compound; symmetry; case; method; remark; result
a-La₀.₇P₀.₃O₁.₃₁N₀.₃₃ gate dielectric on GaN; -; -; ML-r²SCAN with hybrid band edges; "a learned potential made the glass; this method failed a lab check"; electron tunneling barrier 2.07 eV
monoclinic Ge₂VO₄; Cm; -; ML-r²SCAN+U; -; formation enthalpy -1.77 eV/atom
monoclinic Mn₃ErLiBa₃S₈; Cc; -; ML-r²SCAN, with PBEsol+U's ε∞; -; static dielectric constant ε0 14.5
crystalline HfWN2 on amorphous SiO2; -; -; ML-r2SCAN meta-GGA; "a learned potential made the glass; this method failed a lab check"; gate electrode EWF 4.56 eV
triclinic MnMgNa₂Br₆; P1̄; -; ML-HSE06, on the structure from r²SCAN+U; -; electronic dielectric constant 3.17
CuMgHfO4; Cmcm; Cu on Mg's site; ML-r²SCAN with HSE06 band edges; further charges may be stable; (0/−) acceptor level above the valence band 2.44 eV
monoclinic SbZr₃O₈; C2/c; -; ML-HSE06 hybrid DFT; -; estimated VBM–CBM gap 2.83 eV
triclinic Mo₂Nb₂O₁₁; P1̄; -; ML-HSEsol; -; formation enthalpy -2.34 eV/atom
tetragonal Mn₂BeGeP₂Se₂; P4̄m2; temperature: 300; ML-r2SCAN meta-GGA; -; directionally averaged lattice thermal conductivity κl at 300 K for a monoisotopic composition (Peierls–Boltzmann equation, r2SCAN) 20.8 W m⁻¹ K⁻¹
a-Ge₀.₆₈Sc₀.₃₂O₁.₁₈₃N₀.₄₃₈; -; -; an ML model of a learned potential; -; mass density (ρ) 3.96 g/cm³
tetragonal AlGe; P4/n; -; ML-r2SCAN meta-GGA; -; B0 66 GPa
orthorhombic Sc₂La₁₂CaAs₁₅; Immm; -; ML-r²SCAN+rVV10; -; estimated VBM–CBM gap 0.00 eV
InN/In₀.₀₆₂₅Al₀.₃₇₅Ga₀.₅₆₂₅N heterojunction, pseudomorphic on GaN(0001); -; -; ML-HSE06+SOC; this method failed a lab check; conduction-band offset (second layer minus the first layer) 1.55 eV
PbF₂(110) (fluorite type)–NiAl(110) interface; -; -; ML-r²SCAN+rVV10 with HSE06 band edges; -; Schottky barrier Φn 2.05 eV
SrO(110) (rock salt type)–CoAl(110) interface; -; -; ML-r²SCAN+rVV10 with HSE06 band edges; -; Schottky barrier Φn 1.53 eV
Ca5Au2Sb; I4/mcm; neutral Ca vacancy, Ca-rich; ML-r2SCAN meta-GGA; -; E_form 1.20 eV
PdTe(101̄1) deposited on triclinic HfZrO₄(110) [baddeleyite (110)]; -; -; ML-r²SCAN+rVV10; this method failed a lab check; separation work 0.81 J m⁻²
rhombohedral BiZnAg; R3̄m; -; ML-r²SCAN+rVV10; -; estimated VBM–CBM gap 0.00 eV
amorphous 49.4ZrO₂·20.5Al₂O₃·30.1ZnO; -; -; ML-r²SCAN+rVV10; a learned potential made the glass; mass density (ρ) 4.76 g/cm³
a-HfO₂ covered by Tl₃Be; -; -; ML-r2SCAN meta-GGA; a learned potential made the glass; unrelaxed W_sep 1.03 J m⁻²
monoclinic InZn₄Li₃Cl₁₂; P2₁; -; ML-r²SCAN+rVV10; -; B0 20.0 GPa
chalcopyrite MgGeP₂; -; substitutional Al impurity at the Mg site, under the most favorable growth conditions for the defect; ML-r²SCAN+rVV10 with HSE06 band edges; further charges may be stable; ΔHf (EF = E_VBM + Eg/2) 0.40 eV
monoclinic IrBa₂O₄(001) slab; C2; -; ML-r2SCAN meta-GGA; -; IP 1.96 eV
tetragonal Sn₂AlNiBa; P4₂/mmc; -; ML-r2SCAN meta-GGA; -; estimated VBM–CBM gap 0.00 eV